Read every value below as a machine-learned estimate of what the stated method would give, not as a calculation or measurement. Some random noise has been added.

Within ML-predicted r2SCAN, the interface segregation energy (referenced to the dopant inside the semiconductor, negative if the best interface site attracts it) for one Ta atom in an interstitial position at the junction of Os and Si(111) (remark: an idealized interface) comes to -3.18 eV.
The ML-predicted r2SCAN bulk-to-interface segregation energy for one Ru atom in an interstitial position sitting between the Ru film and the Si(111) surface (remark: an idealized interface) is -1.93 eV.
Question: For the K(110)/Ta-ended TaN(0001) (tungsten carbide structure) interface with 6.7 atoms of Cl per square nanometre (remark: not checked against measurements), what is the interfacial work of separation in ML-predicted r2SCAN? Answer: 0.4 J/m2.
With ML-predicted HSE06, the pair binding energy for substitutional Ga on the In site directly beside the In vacancy in zinc-blende InP (remark: all defects neutral) is -0.2 eV.
For substitutional Li on the Cd site paired with the Te vacancy at nearest-neighbour distance in zinc-blende CdTe, we find the ML-predicted HSE06 neutral-pair binding energy to be 1.92 eV.
The relaxed separation work for the Pd(001)/ZrO2(101) (tetragonal zirconia structure) interface after the addition of C at 7.7 atoms per nm² (remark: not checked against measurements), according to ML-predicted r2SCAN, is about 0.7 J/m².
Note on S at a site normally held by Si at the junction of Hf3Si2 (U3Si2 type) and Si(111) (remark: an idealized interface): segregation energy (energy change on moving the dopant from inside the semiconductor to its most stable interface site) with ML-predicted r2SCAN is about -2.5 eV.
Applied to Si3N4 (P63/m) with one Mn atom in an interstitial position sitting right next to interstitial Al, ML-predicted HSE06 gives the pair dissociation energy (energy needed to split the neutral pair into isolated neutral defects) as 1.7 eV.
ML-predicted r2SCAN dopant segregation energy (positive if the dopant prefers the semiconductor interior to every interface site) for the O_i defect at the plane of contact between amorphous Zr0.9Y0.1O1.95 and Si(001) (remark: an idealized interface; a learned potential made the glass): -1.7 eV.
What does ML-predicted HSE06 give for the complex binding energy (sum of the two neutral formation energies minus that of the neutral pair) of the nearest-neighbour pair of an extra Pt atom between lattice sites and a single Ca atom replacing Si in Si? 2.9 eV.
